{"formula": "I4mm BaSrTi2O6(110) [perovskite (100)] on Fd-3m Ge(111)", "xc": "ML-r²SCAN+rVV10 with HSE06 band edges", "ΔEv (BaSrTi2O6 relative to Ge) [eV]": -2.94}
{"formula": "amorphous Ta0.87Hf0.13O2.43", "xc": "ML-r²SCAN+rVV10", "remark": "a learned potential made the glass", "density [g cm⁻³]": 7.74}
{"formula": "Co(0001) in contact with YAlO3(100)", "xc": "ML-r²SCAN+rVV10 with HSE06 band edges", "barrier height ΦBn [eV]": 3.26}
{"formula": "ScPd3(110)/CaMg2Sb2(0001) junction", "xc": "ML-r²SCAN+rVV10", "remark": "this method failed a lab check", "work of separation W_sep [J m⁻²]": 2.42}